Predictions of a model fitted to DFT for materials that may not exist:

* Sr2CO4 in Pnma: ML-r²SCAN electronic permittivity by r2SCAN 2.92
* Am(HCO2)3 in R3m: ML-HSE electronic permittivity 2.87
* K6Mg2BeAsP21 in P2: ML-r²SCAN electronic permittivity 5.05
* Cs4Sb3SeS2 in Pm: ML-r²SCAN electronic permittivity by r2SCAN 4.69
* ordered LuAl0.6Ga0.4S3 in P1: ML-r²SCAN electronic permittivity 5.42
* CrHfTiO7 in Pmna: ML-r²SCAN electronic permittivity by r2SCAN 4.34
* Sr2ZrSnO6 in Fm-3m: ML-HSE electronic permittivity 3.80
* Pd2(AsO4)(FeO4) in I-4m2: ML-r²SCAN electronic permittivity by r2SCAN 11.2
* Ba3Gd2Bi4O11F2 in P-1: ML-r²SCAN electronic permittivity 4.26
* Ta3Sb(PO4)6 in P-4: ML-r²SCAN electronic permittivity 3.25
* CaPdF6 in R-3m: ML-HSE electronic permittivity 2.63
* LiPS3 in C2/m: ML-HSE electronic permittivity 4.51